Estimates from a network trained on simulations for known or invented materials (not first-principles results)

ML-DFT-r2SCAN predicts that Ga2 La2 O7 Sr1 [Ama2, #40] has a bulk modulus of 147 GPa. ML-r2SCAN+rVV10 gives a-Zn0.28S0.72 (remark: a learned potential made the glass) a density of 2.84 g/cm³. ML-DFT-r2SCAN gives GdMoO4Br [P-1] (remark: without LO-TO splitting) a highest zone-center phonon frequency of 965 cm-1. ML-DFT-HSE06 predicts that the Ga(Mg) defect in Be4 Mg1 S3 Se2 [C2, #5] (remark: further charges may be stable) has a transition level above valence band (+1/0) of 3.17 eV. ML-HSE06 + spin-orbit coupling gives Al0.0625Ga0.9375Sb/InAs on InAs(001) (remark: this method failed a lab check) a hole barrier from the first layer into the second of 0.57 eV. ML-DFT-r2SCAN gives Hf4 O37 S1 Zr16 [P1, #1] (remark: without LO-TO splitting) a highest zone-center phonon frequency of 760 cm-1. ML-r2SCAN+rVV10 gives K1 Na3 O28 Si8 Ta4 [P1, #1] a static dielectric constant of 10.4. ML-DFT-r2SCAN predicts that B3 Cl8 F4 Ga1 [C2/c, #15] has a hole mass of 12.9 m_e. ML-r2SCAN+rVV10 gives a-Ge0.31As0.36Se0.33 (remark: a learned potential made the glass) a density of 4.70 g/cm³. ML-DFT-r2SCAN predicts that a dilute Y dopant in Al [Fm-3m, #225] has a heat of solution from its element of -0.67 eV. ML-r2SCAN+rVV10 gives the (110) surface of ScPbS [P4/nmm] a surface energy of 0.63 J/m2. ML-r2SCAN+rVV10 with HSE06 band edges predicts that I-42m Cu2CdSiTe4(001) on C2/c BiVO4(010) has a valence offset (film less substrate) of 2.74 eV. ML-r2SCAN with HSE06's shift gives a-Zr0.33Al0.3Si0.23Mg0.14O1.71 (remark: a learned potential made the glass; this method failed a lab check) a predicted Tauc gap of 5.56 eV. ML-r2SCAN with hybrid band edges predicts that the a-Si0.8La0.2O1.9/Ge heterojunction (remark: a learned potential made the glass; this method failed a lab check) has an electron barrier of 4.03 eV. ML-DFT-r2SCAN predicts that BaAlOsW2AuO12 [P-4] has a mean electron effective mass of 6.7 m_e. ML-DFT-r2SCAN predicts that the (032) surface of K3NaAl2In2O8 [Pc] (from the bulk band edges) has an ionization energy of 5.18 eV. ML-r2SCAN+U predicts that O12 Ti1 V4 [C2, #5] has a shear modulus of 27.4 GPa. ML-DFT-r2SCAN predicts that the (210) face of Cr1 Ni3 [Pm-3n, #223] has a work function of 4.56 eV. ML-r2SCAN+rVV10 with HSE06 band edges gives Rb vacancy in RbSb2 [C2/m] (remark: further charges may be stable) a transition level above valence band (0/-1) of 0.06 eV. ML-r2SCAN+U predicts that Al2 O12 Se4 Zn1 [Pc, #7] has a hole mass of 7.0 m_e. ML-r2SCAN with HSE06 band edges gives the Li(Sr) defect in double perovskite Sr2InNbO6 [P2_1/c, #14] (at the defect's most favorable μ limit) (remark: further charges may be stable) a formation energy with Fermi level in mid gap of 0.68 eV. ML-r2SCAN+rVV10 with HSE06 band edges gives a TaO2(100)/Sb2Se3(100) Schottky contact (remark: this method failed a lab check) an electron barrier of 0.15 eV. ML-DFT-HSE06 gives the Bi(Ti) defect in Bi2 Ca1 O6 Ti1 [R3, #146] (remark: further charges may be stable) a transition level above valence band (0/-1) of 1.43 eV. ML-r2SCAN+rVV10 predicts that a-Si0.6La0.28Mg0.12O1.74 (remark: a learned potential made the glass) has a density of 3.80 g/cm³. ML-DFT-r2SCAN predicts that one magnesium and one yttrium atom with their lattice sites swapped in Ir1 Mg3 Y4 [P4/mmm, #123] (charge: 0) has an energy to exchange two nearby atoms of 0.79 eV. ML-DFT-r2SCAN predicts that the (0001) face of Al13 Cu3 H10 O26 [R-3m, #166] has a surface energy of 0.58 J/m2. ML-r2SCAN, quasi-harmonic to first order gives Ni1 Te1 [Fm-3m, #225] a mean linear thermal expansion at 300 K by r2SCAN of 15.1 10⁻⁶/K. ML-DFT-r2SCAN predicts that the (110) face of Ga1 Ni1 [Pm-3m, #221] has a work function of 4.84 eV. ML-r2SCAN+rVV10 gives amorphous Si54Al41B5 oxynitride with 34% N (remark: a learned potential made the glass) a formation energy of -2.32 eV/atom. ML-DFT-r2SCAN predicts that Ag3 Ge8 Rh1 [P2/m, #10] has a phonon-limited resistivity at 300 K of 35.1 μΩ cm. ML-DFT-HSE06 gives Pd3F10 [P21] a predicted band gap of 1.95 eV. ML-r2SCAN with HSE06 band edges gives the Va(Ga) defect in Al1 Ga1 Te4 Zn1 [I-4, #82] (at the defect's most favorable μ limit) (remark: further charges may be stable) a formation energy with Fermi level in mid gap of 1.46 eV.